Machine-learning estimates for materials that may not exist:

ML-GGA-PBEsol gives hexagonal SrNi6La4 (11-22) (P-6m2, No. 187) an electron work function of 2.77 eV. ML-r²SCAN predicts that α-pentalithium aluminate has a hole effective mass of 8.3 mₑ. ML-r2SCAN+rVV10 predicts that monoclinic ZrSe3 (zirconium triselenide) (P21/m, No. 11) has a κ_L (avg., isotopically pure, 300 K, r2SCAN-BTE) of 4.9 W/(m K). ML-r²SCAN gives orthorhombic NaBi3O4Br2 (100) (Amm2, No. 38) a surface energy γ of 0.42 J/m2. ML-r²SCAN predicts that the (001) surface of Na2HfTi2Si4O15 (Pm) has an IP of 6.34 eV. ML-r²SCAN gives an isolated Ga solute atom in Ag (elemental silver) an E_sol relative to the pure solute element of -0.03 eV. ML-r²SCAN gives C13H14O2 (P21) an optical permittivity ε_opt of 2.78. ML-r2SCAN+rVV10 with HSE06 band edges predicts that orthorhombic Sb2Se3 (100) covered by rhombohedral Bi (0001) (remark: this method failed a lab check) has a φ_Bn of 0.15 eV. ML-GGA-PBEsol gives RbMg4SbTe3O16 (C2/m) a bulk modulus K of 73 GPa. ML-r²SCAN gives Rh5Ni (Cmmm) a ΔE_f of 0.04 eV per atom. ML-r²SCAN predicts that rhombohedral Mg3Ag4Ga (01-12) (R-3m, No. 166) has a surface energy γ of 1.00 J/m2. ML-r2SCAN+rVV10 with HSE06 band edges predicts that Pnnm In4Te3(010) on I4/mmm K2HgO2(001) has an E_v(In4Te3) - E_v(K2HgO2) of 1.06 eV. ML-r²SCAN predicts that amorphous Bi22Ga19Te59 (remark: a learned potential made the glass) has a static relative permittivity of 26.6. ML-r2SCAN+rVV10 gives Fm-3m Pt(111) on F-43m BN(110) (remark: this method failed a lab check) a work of interfacial separation of 1.81 J/m2. ML-r²SCAN gives tetragonal AgNbO3 (silver niobium oxide) (P4mm, No. 99) (at a temperature of 300 K) an isotope-pure lattice thermal conductivity (LTC) of 3.5 W/(m K). ML-r²SCAN predicts that amorphous Si71La20Ta9 oxide (remark: a learned potential made the glass) has an estimated E_g including tail states of 4.30 eV. ML-r²SCAN predicts that monoclinic Sr2Ta2S7 (C2/m, No. 12) has a CBM effective mass of 1.73 mₑ. ML-r2SCAN+rVV10 with HSE06 band edges gives trigonal MgCl2 (0001) covered by α-Pt2Si (100) (remark: this method failed a lab check) a φ_Bn of 2.80 eV. ML-HSE predicts that monoclinic Hf3GaCu5TeO14 (Cc, No. 9) has an estimated energy gap of 2.24 eV. ML-r²SCAN gives LaCuTe2 (P21/c) a r2SCAN high-frequency relative permittivity of 12.0. ML-r2SCAN+rVV10 gives a-SiBAlYON (20.9 at.% Si, 10.7 at.% B, 6.3 at.% Al, 1.6 at.% Y, 42.4 at.% O and 18.2 at.% N) (remark: a learned potential made the glass) a formation energy relative to the pure elements of -2.30 eV per atom. an ML model of the study of a defect (r2SCAN, against HSE06's band edges) gives H at an interstitial site in arsenopyrite-type iridium dinitride (remark: further charges may be stable) a defect formation energy E_f (E_F at midgap, most favorable chemical potentials) of 2.79 eV. ML-r²SCAN predicts that Mg4Ni2PtO (R-3m) has a ΔE_f of -0.89 eV per atom. ML-HSE gives a N substitutional on O in monoclinic GaTaO4 (gallium orthotantalate) (P2/c, No. 13) (remark: further charges may be stable) a (0/−) charge transition level above the VBM of 2.25 eV. ML-RPBE gives the (100) surface plane of tetragonal SiO2 (silicon dioxide) (P42/mnm, No. 136) a RPBE adsorption energy of C of 4.80 eV. an ML model of a learned potential predicts that a-Ga–Ge–Sb–Se (11 at.% Ga, 24 at.% Ge, 15 at.% Sb and 50 at.% Se) has a ρ of 4.93 g cm⁻³. ML-r²SCAN gives rhombohedral LiRhO2 (R-3m, No. 166) an estimated energy gap of 1.87 eV. an ML model of the study of adsorption in HSE06+D4 (starting from r2SCAN's structures) predicts that cubic BiAgTe (100) (P213, No. 198) has a COOH adsorption energy (HSE06+D4) of -0.20 eV. ML-r2SCAN+rVV10 gives a stack of two NbFeTe3 monolayers (remark: this method failed a lab check) an interlayer separation energy of 0.336 J/m2. ML-r²SCAN predicts that rhombohedral BaCaMn2O6 (R3, No. 146) has a bulk modulus K of 136 GPa. ML-r2SCAN+rVV10 gives a-SiGeON (24.9 at.% Si, 13.4 at.% Ge, 31.4 at.% O and 30.2 at.% N) (remark: a learned potential made the glass) a ρ of 3.35 g cm⁻³. ML-r2SCAN+rVV10 with HSE06 band edges predicts that P63/mmc Ta2GaC(0001) on Fm-3m CaO(100) (remark: this method failed a lab check) has a φ_Bn of 1.29 eV.